Estimated by a model fitted to DFT

ML-HSE06 predicts that the first-neighbour pair formed by Ge at a site normally held by Zn and the S_O substitutional defect in wurtzite ZnO (P63mc) has a binding energy with the Fermi level at mid-gap of -0.06 eV.
ML-HSE06 predicts that the Hf_La-Sn_La complex in hexagonal La2O3 has a binding energy (attraction positive) for Hf_La(+1) + Sn_La(-1) → Hf_La–Sn_La(0) of 0.34 eV.
ML-HSE06 predicts that an extra, interstitial F atom beside a Cu atom at an interstitial site in ferroelectric orthorhombic HfO2 has a charge-neutral pair binding energy of 4.39 eV.
ML-HSE06 predicts that a nearest-neighbor pair of a F_i interstitial and substitutional Al on the Ga sublattice in CuAu-I ordered InGaAs2 (P-4m2) (an ordered alloy) has a binding energy (positive if they attract) (Fermi level at mid-gap) of 0.21 eV.
surrogate HSE06 predicts that substitutional Hf on the Sn site immediately neighbouring a single La atom replacing Sn in alpha-SnO (P4/nmm) has a binding energy for all-neutral constituents of 0.06 eV.
ML-estimated HSE06 gives a nearest-neighbor pair of an extra, interstitial H atom and a Ti atom occupying a W site in 2H-WS2 (P63/mmc) a binding energy (positive if they attract) (Ti_W(-2) + H_i(+1) → Ti_W–H_i(-1)) of 1.44 eV.
estimated HSE06 predicts that F at an O site paired with a N atom at an interstitial site in α-quartz SiO2 has a binding energy of the +1 complex of 1.12 eV.
ML-estimated HSE06 predicts that a nearest-neighbor pair of interstitial Na and a Fe_Al substitution in α-Al2O3 has a pair binding energy (Fe_Al(+2) + Na_i(+1) → Fe_Al–Na_i(+3)) of -0.76 eV.
estimated HSE06 gives the first-neighbour pair formed by substitutional Y on the Si site and C occupying one Hf site in hafnon, HfSiO4 a binding energy for C_Hf(+2) + Y_Si(+1) → C_Hf–Y_Si(+3) of 1.66 eV.
surrogate HSE06 predicts that the Ni_i defect paired with the Be_Ga substitutional defect at nearest-neighbour distance in ZB GaAs has a binding energy associated with Be_Ga(-1) + Ni_i(0) → Be_Ga–Ni_i(-1) of 0.21 eV.
ML-HSE06 gives Be on Al's site next to Mg on La's site in rhombohedral perovskite LaAlO3 a complex binding energy for total charge 0 of 0.64 eV.
ML-HSE06 gives a complex of a carbon atom at an interstitial site and interstitial iron in silicon a binding energy (positive if they attract) (C_i(0) + Fe_i(+1) → C_i–Fe_i(+1)) of 1.09 eV.
surrogate HSE06 gives an O vacancy beside Ta in place of one In atom in bixbyite In2O3 a binding energy (attraction positive) for Ta_In(+2) + v_O(+1) + e⁻ → Ta_In–v_O(+2) of -0.44 eV.
ML-estimated HSE06 gives the first-neighbour pair formed by the O vacancy and the Te_O substitutional defect in orthorhombic Si2N2O a binding energy (positive if they attract) (Fermi level at mid-gap) of 0.71 eV.
surrogate HSE06 predicts that Ge substituting for Sc paired with Mg in place of one Sc atom in bixbyite Sc2O3 has a complex binding energy, Ge_Sc(-1) + Mg_Sc(-1) → Ge_Sc–Mg_Sc(-2) of -0.07 eV.
ML-predicted HSE06 predicts that O occupying one C site directly beside Ag substituting for C in 4H-SiC has a binding energy (positive if they attract) (Ag_C(-2) + O_C(+1) → Ag_C–O_C(-1)) of 2.98 eV.
ML-predicted HSE06 predicts that tin replacing a silicon atom beside hafnium at a silicon site in β-Si3N4 has a binding energy of the complex formed via Hf_Si(0) + Sn_Si(-2) → Hf_Si–Sn_Si(-2) of 0.48 eV.
estimated HSE06 predicts that the Zn_Ga-Na_i complex in wurtzite GaN (P63mc) has a binding energy (positive if they attract) (between neutral defects) of 3.57 eV.
ML-predicted HSE06 predicts that a complex of the Fe-on-Al substitution and Ge occupying one Al site at nearest-neighbour separation in wurtzite AlN has a binding energy (positive if they attract) (Fe_Al(0) + Ge_Al(+1) → Fe_Al–Ge_Al(+1)) of -0.01 eV.
surrogate HSE06 predicts that the Fe-on-Ge substitution directly beside the Y-on-Ge substitution in rutile GeO2 has a complex binding energy with E_F at mid-gap of -0.09 eV.
ML-predicted HSE06 gives Si on Sb's site next to interstitial N in zinc-blende GaSb a defect-pair binding energy for Si_Sb(-1) + N_i(+1) → Si_Sb–N_i(0) of 0.89 eV.
ML-estimated HSE06 gives Na on the Zr sublattice paired with La substituting for Zr at nearest-neighbour distance in monoclinic ZrO2 a defect-pair binding energy for La_Zr(-1) + Na_Zr(-1) → La_Zr–Na_Zr(-2) of 0.53 eV.
estimated HSE06 gives the first-neighbour pair formed by Ge on the Mg sublattice and one Al atom in place of a host Mg atom in rock-salt MgO a binding energy for Al_Mg(+1) + Ge_Mg(+2) → Al_Mg–Ge_Mg(+3) of -0.66 eV.
estimated HSE06 predicts that the nearest-neighbour configuration of substitutional O on the C site and an interstitial Li atom in C (Fd-3m) has an energy lowering upon pairing, O_C(0) + Li_i(+1) → O_C–Li_i(+1) of 2.09 eV.
estimated HSE06 predicts that Sn at a site normally held by Mo paired with Sn at a site normally held by Mo at nearest-neighbour distance in 2H-MoS2 has a E_B (neutral) of 0.04 eV.
ML-HSE06 gives a complex of Ag substituting for Y and Si at a site normally held by O at nearest-neighbour separation in bixbyite Y2O3 a binding energy for all-neutral constituents of 5.82 eV.
estimated HSE06 gives a nearest-neighbor pair of an O_i interstitial and a Be_i interstitial in diamond-cubic Ge (Fd-3m) an energy released by the reaction Be_i(0) + O_i(0) → Be_i–O_i(0) of 0.67 eV.
ML-HSE06 predicts that a nearest-neighbor pair of a Cu atom occupying a Ga site and Cu in place of one Ga atom in β-Ga2O3 has a reaction energy gain for Cu_Ga(0) + Cu_Ga(+1) → Cu_Ga–Cu_Ga(+1) of 0.78 eV.
ML-HSE06 predicts that a complex of the Hf-on-In substitution and the P_In substitutional defect at nearest-neighbour separation in zinc-blende InP has a binding energy of the complex formed via Hf_In(+1) + P_In(+2) → Hf_In–P_In(+3) of -0.55 eV.